Rough figures, taken from calculations and perturbed at random.

We consider N on O's site next to Sr on Hf's site in HfZrO4 (Pc, an ordered alloy), for which the approximate DFT (r2SCAN) ΔE relative to the closest pair (lowest found, q = -3, d = 4.26 Å) is about -0.27 eV.
As for a Be dopant on a Ga site complexed with a Sn dopant on a Ga site in β-gallia, the ΔE relative to the closest pair (lowest found, q = 0, d = 4.47 Å) with approximate DFT (r2SCAN) comes out at about 0.5 eV.
Checked the approximate DFT (r2SCAN) ΔE relative to the closest pair (lowest found, q = -1, d = 4.44 Å) for a P dopant on a S site complexed with a Se dopant on a S site in 2H-molybdenum(IV) sulfide (P6$_3$/mmc, hexagonal) (remark: P_S–Se_S(-1) has its parts in two layers) and got about 0.1 eV.
If approximate DFT (r2SCAN) is used for a fluorine divacancy in cubic calcium difluoride, the resulting ΔE relative to the closest pair (lowest found, q = +2, d = 3.85 Å) is -0.20 eV.
According to approximate DFT (r2SCAN), the ΔE relative to the closest pair (lowest found, q = -3, d = 4.47 Å) for a C dopant on an O site complexed with a Ga dopant on a Zr site in monoclinic zirconium oxide (P2$_1$/c, monoclinic) equals about 0.4 eV.
Turning to substitutional Si complexed with substitutional Si in germanium, the approximate DFT (r2SCAN) ΔE relative to the closest pair (lowest found, q = 0, d = 4.71 Å) amounts to about 0.2 eV.
The ΔE relative to the closest pair (lowest found, q = 0, d = 3.64 Å) for a Mg dopant on an Al site complexed with a S dopant on a N site in aluminium nitride, according to approximate DFT (r2SCAN), is 0.23 eV.
Based on approximate DFT (r2SCAN), the ΔE relative to the closest pair (lowest found, q = -1, d = 3.9 Å) for an oxygen–scandium divacancy in cubic scandium(III) oxide (Ia-3, cubic) is estimated at 1.65 eV.
If approximate DFT (r2SCAN) is used for a F dopant on an O site complexed with an Y dopant on a Zr site in baddeleyite (zirconium oxide), the resulting ΔE relative to the closest pair (lowest found, q = 0, d = 3.75 Å) is about 0.38 eV.
Using approximate DFT (r2SCAN), we find that the ΔE relative to the closest pair (lowest found, q = +1, d = 4.98 Å) for Sc on Hf's site next to a vacancy of O in monoclinic HfO2 (P21/c) is 0.53 eV.
In this work, the ΔE relative to the closest pair (lowest found, q = 0, d = 4.61 Å) for a W dopant on a Mo site complexed with a S monovacancy in 2H-molybdenum(IV) sulfide (P6$_3$/mmc, hexagonal) at the approximate DFT (r2SCAN) level is -0.02 eV.
When a F dopant on an O site complexed with a Sr dopant on a Zr site in monoclinic zirconium oxide is treated with approximate DFT (r2SCAN), the ΔE relative to the closest pair (lowest found, q = -1, d = 4.57 Å) is 0.34 eV.
The short answer is that the approximate DFT (r2SCAN) ΔE relative to the closest pair (lowest found, q = +3, d = 4.65 Å) for a Si dopant on a Sc site complexed with an O monovacancy in C-type scandium(III) oxide is about 1.39 eV.
In this work, the ΔE relative to the closest pair (lowest found, q = +1, d = 4.54 Å) for N on O's site next to a vacancy of O in bixbyite In2O3 (Ia-3) at the approximate DFT (r2SCAN) level is 0.45 eV.
Approximate DFT (r2SCAN) puts the ΔE relative to the closest pair (lowest found, q = -1, d = 4.21 Å) for a Ga dopant on an Al site complexed with a N dopant on an O site in θ-aluminium oxide (C2/m, monoclinic) at 0.41 eV.
The ΔE relative to the closest pair (lowest found, q = -3, d = 4.47 Å) for a N dopant on an O site complexed with a Sr dopant on a Hf site in hafnium dioxide (Pca2$_1$, orthorhombic), according to approximate DFT (r2SCAN), is about -0.46 eV.
Evaluating the ΔE relative to the closest pair (lowest found, q = -1, d = 4.77 Å) for a P dopant on a S site complexed with a Se dopant on a S site in 2H-molybdenum(IV) sulfide (P6$_3$/mmc, hexagonal) (remark: P_S–Se_S(-1) has its parts in two layers) with approximate DFT (r2SCAN) gives -0.04 eV.
